Estimates, from a fitted model

# ML-estimated modulus of compression [GPa]; ML-estimated formation enthalpy [eV/atom]
Ba9Zr3W2O21 = 110, -3.2
B12Fe4La (#204) = 212, -0.39
LaMn0.88Ga0.12O3 = 140, -3.0
C0.95N0.05 = 115, 0.05
lutetium sesquiselenide (Lu2Se3) = 55, -2.0
EuCo2.4B0.48Pd0.6 = 118, -0.29
NOs3 = 378, 0.10
Ba2CaO7Si2 = 89, -3.4
CsRb12Ca3Br19 = 14.3, -2.1
Ca10O26P6Rb2 = 86, -3.2
Au0.1Cu0.9Ti2 = 128, -0.10
KLa2Ni4O12 = 129, -1.7
C3Cr2Gd2 = 140, -0.40
palladium(I) chloride (PdCl) = 35.2, -0.47
As2Cl = 15.1, -0.31
DyFe2Si2 = 132, -0.61
CGaS3 (#167) = 27.1, -0.33
SrIr1.8Ag0.2 = 141, -0.27
HTe2Zn = 23.7, -0.24
CeCu2.2Si1.9Ge0.1 = 111, -0.57
SrAl2(GeO4)2 = 79, -2.8
MnSb2.6Bi0.4S0.004 (Im-3) = 54, -0.11
CRh2 = 247, 0.02
Tl1.72Cd0.28Mn2O7 = 196, -1.5